# A fitted model's guesses for real and hypothetical materials

Task: estimate the ML-HSE result for tetragonal Ra₃GaSbO₇ (space group I4mm).
Answer: predicted energy gap 2.22 eV

Task: estimate the ML-GW (G0W0@r2SCAN) result for triclinic Bi₃Mo₂O₁₀ (space group P1).
Answer: predicted energy gap 1.43 eV

Task: estimate the ML-GW (G0W0@r2SCAN) result for orthorhombic TiVAsO₇ (space group Pnma).
Answer: predicted energy gap 4.36 eV

Q: What does ML-HSE give for trigonal SrZr₂O₅ (space group P3̄)?
A: The predicted energy gap is 5.26 eV.

Task: estimate the ML-GW (G0W0@r2SCAN) result for KNaZrS3 (space group Cmcm).
Answer: predicted energy gap 3.21 eV

Q: What does ML-HSE give for monoclinic CaAs₄O₉ (space group P2/c)?
A: The predicted energy gap is 4.95 eV.

Task: estimate the ML-HSE result for rhombohedral CsCaF₃ (cesium calcium fluoride) (space group R3̄m).
Answer: predicted energy gap 8.78 eV

Q: What does ML-HSE06+D3 give for orthorhombic ZnSc₂S₄ (space group Imma)?
A: The predicted energy gap is 1.74 eV.

Task: estimate the ML-HSE result for monoclinic C₂H₄N₄S (space group P2₁/c).
Answer: predicted energy gap 4.37 eV

Q: What does ML-HSE give for trigonal Ca₂ZnH₆ (space group P3̄m1)?
A: The predicted energy gap is 2.14 eV.

Q: What does ML-HSE give for orthorhombic Cu₂Cd₂O₅ (space group Cmc2₁)?
A: The predicted energy gap is 1.72 eV.

Task: estimate the ML-HSE result for triclinic Mg₅Ni₄MnS₁₀ (space group P1̄).
Answer: predicted energy gap 1.69 eV

Task: estimate the ML-HSE result for monoclinic Cs₃Mg₂NpO₆ (space group C2/m).
Answer: predicted energy gap 2.86 eV

Task: estimate the ML-HSE result for tetragonal AgTeOF₃ (space group P4₂/n).
Answer: predicted energy gap 4.46 eV

Task: estimate the ML-HSE result for trigonal NiPtCl₆ (space group P3̄1c).
Answer: predicted energy gap 3.22 eV

Task: estimate the ML-HSE06 with spin-orbit coupling result for monoclinic CsNa₂P₁₁ (space group P2₁).
Answer: predicted energy gap 2.50 eV

Q: What does ML-HSE give for monoclinic ZrTaO₄ (space group P2₁/c)?
A: The predicted energy gap is 0.64 eV.

Task: estimate the ML-HSE result for triclinic Sr₃Ru₂O₉ (space group P1̄).
Answer: predicted energy gap 1.78 eV

Q: What does ML-HSE give for monoclinic Sr₈Ti₃SiRh₄N₈ (space group Cm)?
A: The predicted energy gap is 0.00 eV.

Q: What does ML-HSE give for cubic Sr₂MgTaO₆ (space group Fm3̄m)?
A: The predicted energy gap is 0.00 eV.

Task: estimate the ML-HSE result for LaSF (space group P4/nmm).
Answer: predicted energy gap 2.41 eV

Task: estimate the ML-HSE result for monoclinic TaBe₂TlP₆O₂₀ (space group P2).
Answer: predicted energy gap 4.97 eV

Q: What does ML-HSE give for C26H18Cl2O2Pd (space group P-1)?
A: The predicted energy gap is 3.01 eV.

Q: What does ML-GW (G0W0@r2SCAN) give for KSn2SbSe6 (space group P-31m)?
A: The predicted energy gap is 1.67 eV.

Q: What does ML-HSE give for RaAg2GeS4 (space group I-42m)?
A: The predicted energy gap is 1.68 eV.

Task: estimate the ML-HSE result for triclinic Gd₂ScHg₂₄Bi₃₀P₁₅ (space group P1̄).
Answer: predicted energy gap 0.00 eV

Task: estimate the ML-HSE result for triclinic YZr₆InN₁₀ (space group P1̄).
Answer: predicted energy gap 1.92 eV

Q: What does ML-HSE give for orthorhombic RaSrHfO₄ (space group Cmcm)?
A: The predicted energy gap is 4.98 eV.

Q: What does ML-HSE give for monoclinic NaReO₂Cl₄ (space group P2₁/c)?
A: The predicted energy gap is 2.89 eV.

Task: estimate the ML-HSE result for triclinic BaSn₂PtS₅ (space group P1̄).
Answer: predicted energy gap 1.35 eV

Task: estimate the ML-HSE result for monoclinic MgVO₂ (space group C2/m).
Answer: predicted energy gap 3.33 eV

Task: estimate the ML-HSE result for Mn2As2S5 (space group P21/m).
Answer: predicted energy gap 1.43 eV